Estimated by a model fitted to DFT

We ran ML-HSE06 on Re on Hf's site next to Sn on Hf's site in monoclinic HfO2 [P21/c] and found that its binding energy (positive if they attract) (Re_Hf(0) + Sn_Hf(0) → Re_Hf–Sn_Hf(0)) is 0.01 eV.